# A fitted model's guesses

According to ML-r²SCAN, V2W2Si (vanadium tungsten silicide) [#12] has a plasma frequency of 3.07 eV.
At the ML-r²SCAN level, the Ba-Ag-Sr compound BaAg5Sr [#119] shows a plasma frequency of 3.66 eV.
According to ML-RPBE, the (121) facet of perovskite LuNiO3 [#62] has an adsorption energy of C by RPBE of 2.92 eV.
At the ML-r²SCAN level, amorphous As39Se61 (remark: a learned potential made the glass) shows a static dielectric constant of 11.1.
According to ML-r2SCAN+rVV10, amorphous aluminum zirconium magnesium oxynitride (Zr/(Al+Zr+Mg) = 0.13, Mg/(Al+Zr+Mg) = 0.12, N/(N+O) = 0.35) (remark: a learned potential made the glass) has a density of 3.47 g/cm³.
At the ML-r2SCAN with HSE06 band edges level, the H-terminated diamond(100)–PtBi2 interface (remark: this method failed a lab check) shows an electron barrier of 4.90 eV.
At the ML model of a dielectric-dependent hybrid + spin-orbit coupling level, β-AlGaO3/β-Al0.25In0.25Ga1.5O3 on β-Al1.25Ga0.75O3(010) (remark: this method failed a lab check) shows an electron barrier from the first layer into the second of -1.24 eV.
According to ML-HSE, C11H19ClNTaOSi [#2] has a predicted band gap of 4.04 eV.
At the ML-r2SCAN+rVV10 with HSE06 band edges level, R-3m RbSmS2(11-20) on Pm-3m SrTiO3(100) (remark: 4f levels left out) shows a valence offset (film less substrate) of 1.54 eV.
At the ML-r²SCAN level, CuAl2 on Ga2AsP(001) shows an interface energy of 0.81 J/m².
At the ML-r²SCAN level, the Mn-Pt-Ga compound Mn3Pt4Ga [#139] shows an energy of formation of -0.73 eV/atom.
At the ML-r²SCAN level, BaPr2Lu2O7 (barium praseodymium lutetium oxide) [#4] shows a static permittivity of 24.4.
According to an ML model of a learned potential, amorphous germanium magnesium yttrium oxynitride (Mg/(Ge+Mg+Y) = 0.12, Y/(Ge+Mg+Y) = 0.05, N/(N+O) = 0.39) has a density of 3.98 g/cm³.
According to ML-HSE06 + spin-orbit coupling, SiGe (34.375% Ge)/GaAs on In0.5625Al0.4375As(001) (remark: this method failed a lab check) has an electron barrier from the first layer into the second of 0.30 eV.
According to ML-r2SCAN+U, Bi2CdCoMn4O12S [#2] (300 K) has an isotopically pure lattice thermal conductivity of 1.49 W/(m K).
At the ML-r2SCAN+rVV10 with HSE06 band edges level, I41/amd Mo2N(001) on I-42m Cu2ZnGeSe4(001) (remark: this method failed a lab check) shows an electron barrier of 0.20 eV.
According to ML-r2SCAN+rVV10, amorphous W0.44Te0.32Se0.24 (remark: a learned potential made the glass) has a formation energy of -0.05 eV/atom.
According to ML-r²SCAN, AcPuO5 [Immm] has a hole mass of 2.18 m_e.
According to an ML model of a dielectric-dependent hybrid + spin-orbit coupling, Ca0.5Pb0.5SnO3/Ca0.5Pb0.5Hf0.5Ge0.5O3 on CaTiO3(001) (remark: this method failed a lab check) has an electron barrier from the first layer into the second of 1.08 eV.
According to ML-r2SCAN with HSE06's shift, amorphous boron barium oxynitride (Ba/(B+Ba) = 0.2, N/(N+O) = 0.7) (remark: a learned potential made the glass; this method failed a lab check) has a predicted Tauc gap of 4.18 eV.
At the ML-r2SCAN+rVV10 level, Rb2AgSnI5 (rubidium silver tin iodide) [#36] shows a hole mass of 1.02 m_e.
According to ML-r2SCAN with HSE06 band edges, F_O in Ga3O7P [#160] (remark: further charges may be stable) has a transition level above valence band (+1/0) of 5.11 eV.
At the ML-HSE level, (H3O)B(HAsO3)2 [P63mc] shows an electronic permittivity of 2.59.
According to ML-r2SCAN+rVV10, amorphous Se0.57Sb0.18As0.17P0.08 (remark: a learned potential made the glass) has a formation energy of -0.08 eV/atom.
According to ML-r2SCAN with HSE06 band edges, Te_F in CaF2 (calcium fluoride) [#62] (remark: further charges may be stable) has a transition level above valence band (+1/0) of 3.86 eV.
According to ML-r2SCAN+rVV10, BiLa4NSb [#63] has a predicted band gap of 0.00 eV.
At the ML-r²SCAN level, the (10-10) facet of CGe6Sc10 [#162] shows a work function of 4.60 eV.
According to ML-r2SCAN+rVV10, C7H7MgNO6 [C2/c] has a mean electron mass of 5.6 m_e.
According to ML-r2SCAN+rVV10, the WCl3 homobilayer (remark: this method failed a lab check) has a work of separation of 0.224 J/m².
According to ML-r2SCAN with HSE06 band edges, ZrH on 6H-SiC(0001) (remark: this method failed a lab check) has an electron barrier of 0.72 eV.
According to ML-r2SCAN+rVV10, the (111) facet of PdHgAs8 (palladium mercury arsenide) [#2] has a work function of 4.78 eV.
At the ML-r2SCAN+rVV10 level, Cs2GaAs2 (cesium gallium arsenide) [#14] shows a hole mass of 2.17 m_e.